Machine-learning estimates, not calculations

## HfSiO4 [I41/amd], vacancy of Hf next to interstitial K
ML-predicted DFT-HSE06 results
remark: shallow levels aren't counted
ε(2+/1+) − Ev: 0.42 eV

## rhombohedral LaAlO3 [R-3c, No. 167], B_Al–V_La center
ML-predicted DFT-HSE06 results
remark: shallow levels aren't counted
ε(2−/3−) − Ev: 1.11 eV

## wurtzite ZnO, Be_Zn–P_O center
ML-DFT-HSE06 results
remark: shallow levels aren't counted
ε(5+/4+) − Ev: 0.17 eV

## diamond cubic Si [Fd-3m, No. 227], Co_i–Si_i center
ML-predicted DFT-HSE06 results
remark: shallow levels aren't counted
ε(0/1−) − Ev: 0.95 eV

## α-Al2O3, Ta_Al–H_i center
ML-predicted DFT-HSE06 results
remark: shallow levels aren't counted
ε(0/1−) − Ev: 6.73 eV

## cassiterite (SnO2), Al_Sn–As_Sn center
ML-DFT-HSE06 results
remark: shallow levels aren't counted
ε(2+/1+) − Ev: 0.05 eV

## HfZrO4 [Pc, No. 7], Ca_Hf–La_Hf center, long-range-ordered alloy
ML-predicted DFT-HSE06 results
remark: shallow levels aren't counted
ε(1−/3−) − Ev: 1.46 eV

## monoclinic HfO2 [P21/c], Nb on Hf's site next to W on Hf's site
ML-predicted DFT-HSE06 results
remark: shallow levels aren't counted
ε(0/1−) − Ev: 4.49 eV

## tetragonal SrTiO3, Fe_Ti–O_Ti center
ML-predicted DFT-HSE06 results
remark: shallow levels aren't counted
ε(3−/4−) − Ev: 3.14 eV

## monoclinic ZrO2 [P21/c], Si on O's site next to interstitial O
ML-predicted DFT-HSE06 results
remark: shallow levels aren't counted
ε(2−/4−) − Ev: 4.11 eV

## bixbyite In2O3 [Ia-3], S on O's site next to a vacancy of O
surrogate DFT-HSE06 results
remark: shallow levels aren't counted
ε(4+/2+) − Ev: 0.95 eV

## alpha-quartz GeO2, Al_Ge–Ti_Ge center
surrogate DFT-HSE06 results
remark: shallow levels aren't counted
ε(1+/0) − Ev: 0.64 eV

## zinc-blende GaAs, Ge_Ga–V_As center
ML-estimated DFT-HSE06 results
remark: shallow levels aren't counted
ε(0/1−) − Ev: 1.12 eV

## 4H-SiC, Re_Si–Cr_i center
surrogate DFT-HSE06 results
remark: shallow levels aren't counted
ε(3+/2+) − Ev: 0.23 eV

## InGaZnO4 [P2/m, No. 10], H_i–N_i center, long-range-ordered alloy
ML-estimated DFT-HSE06 results
remark: shallow levels aren't counted
ε(3+/2+) − Ev: 0.52 eV

## diamond-cubic Ge [Fd-3m], S on Ge's site next to vanadium (V, which isn't a vacancy) on Ge's site
estimated DFT-HSE06 results
remark: shallow levels aren't counted
ε(1+/0) − Ev: 0.54 eV

## wurtzite GaN, V_Ga–V_Ga center
ML-estimated DFT-HSE06 results
remark: shallow levels aren't counted
ε(1+/0) − Ev: 0.5 eV

## alpha-CaF2, Br_F–Li_Ca center
estimated DFT-HSE06 results
remark: shallow levels aren't counted
ε(1+/0) − Ev: 2.04 eV

## hexagonal La2O3 [P-3m1, No. 164], Nb_La–Zr_La center
ML-predicted DFT-HSE06 results
remark: shallow levels aren't counted
ε(1+/0) − Ev: 4.72 eV

## alpha-quartz SiO2, Be_Si–O_i center
surrogate DFT-HSE06 results
remark: shallow levels aren't counted
ε(2−/4−) − Ev: 5.98 eV

## cubic InP [F-43m, No. 216], Cu_In–Li_In center
ML-estimated DFT-HSE06 results
remark: shallow levels aren't counted
ε(1−/2−) − Ev: 0.55 eV

## MgO [Fm-3m], P on O's site next to Y on Mg's site
surrogate DFT-HSE06 results
remark: shallow levels aren't counted
ε(1+/0) − Ev: 2.33 eV

## β-Ga2O3 [C2/m], W on Ga's site next to interstitial O
surrogate DFT-HSE06 results
remark: shallow levels aren't counted
ε(0/1−) − Ev: 3.37 eV

## molybdenite (MoS2) [P63/mmc, No. 194], Ti_Mo–Ti_Mo center
ML-predicted DFT-HSE06 results
remark: shallow levels aren't counted
ε(2−/3−) − Ev: 1.26 eV

## bromellite (BeO), As_O–Ge_Be center
ML-DFT-HSE06 results
remark: shallow levels aren't counted
ε(4+/3+) − Ev: 0.44 eV

## wurtzite AlN [P63mc], B on Al's site next to Cd on Al's site
ML-predicted DFT-HSE06 results
remark: shallow levels aren't counted
ε(0/1−) − Ev: 1.28 eV

## zinc-blende GaP [F-43m, No. 216], Ga_P–In_Ga center
surrogate DFT-HSE06 results
remark: shallow levels aren't counted
ε(0/1−) − Ev: 1.01 eV

## alpha-SnO [P4/nmm], Cl on O's site next to interstitial Be
surrogate DFT-HSE06 results
remark: shallow levels aren't counted
ε(3+/1+) − Ev: 0.58 eV

## 2H-WSe2, Fe_W–Mg_W center
surrogate DFT-HSE06 results
remark: shallow levels aren't counted
ε(2−/3−) − Ev: 1.11 eV

## cuprite Cu2O, Mg_Cu–Ni_i center
ML-predicted DFT-HSE06 results
remark: shallow levels aren't counted
ε(0/1−) − Ev: 1.84 eV

## zinc-blende ZnS [F-43m, No. 216], C_i–Cr_i center
estimated DFT-HSE06 results
remark: shallow levels aren't counted
ε(0/1−) − Ev: 2.59 eV

## C [Fd-3m], B on C's site next to interstitial O
ML-estimated DFT-HSE06 results
remark: shallow levels aren't counted
ε(0/1−) − Ev: 1.14 eV